# ML estimates for known or invented materials

At the ML-DFT-r2SCAN level, NaBaB9O15 in R3c, No. 161 (at 300 K) shows a frequency below which phonons contribute 90% of κ_L of 322 cm-1.
At the ML-DFT-r2SCAN level, TiFeNiAl in F-43m, No. 216 shows a reflectance at 450 nm of 51 %.
At the ML-DFT-r2SCAN level, CuFeSi in Pnma, No. 62 shows a vibrational free energy at 1000 K of -315 meV atom⁻¹.
According to ML-DFT-r2SCAN, Ba4Sr3Mg in P4/mmm, No. 123 has an Im ε_inter at ħω = 5 eV of 1.6.
At the ML-r²SCAN+rVV10 level, Be(0001) on SiO2(0001) (quartz structure) (remark: this method failed a lab check) shows an effective work of adhesion min(W_sep, 2γ_metal) of 0.22 J m-2.
At the ML-r²SCAN+U level, ZnGeF6 in R-3 (at 300 K) shows a median mean free path of heat-carrying phonons of 19 nm.
According to ML-DFT-r2SCAN, ZrSbSe in Pmn21, No. 31 has a DOS(E_F) (with SOC) of 0.43 per eV per atom.
According to ML-DFT-HSE06, distrontium titanate in P21/c, No. 14 has a sub-gap reflectivity R of 0.09.
According to ML-DFT-r2SCAN, NaBeAs in P4/nmm, No. 129 (at 300 K) has a frequency below which phonons contribute 50% of κ_L of 95 cm-1.
According to ML-DFT-r2SCAN, KAgTiO3 in C2/c, No. 15 has a C44 of 20 GPa.
According to ML-DFT-r2SCAN, Li3GeS in P-1, No. 2 has a cohesive energy E_c of 3.2 eV atom⁻¹.
At the ML-DFT-r2SCAN level, LaAu2Ga4 in P42/mnm shows a hyperbolic bandwidth of 0.00 eV.